Q: What does ML-r2SCAN+D4 give for the (0001) surface of Sb20Se3 in P-3m1?
A: The specific surface energy is 0.2 J m⁻².

Task: estimate the ML-r2SCAN result for the La3YZn6In8Cu2(107) surface in I4/mmm, tetragonal.
Answer: specific surface energy 1.0 J m⁻²

Q: What does ML-r2SCAN give for the Pb3Ag6ZnFe2S12(112) surface in I-4, tetragonal?
A: The specific surface energy is 0.3 J m⁻².

Q: What does ML-r2SCAN give for the (221) face of zirconium scandium oxide (Zr3ScO) in Pm-3m, cubic?
A: The specific surface energy is 1.6 J m⁻².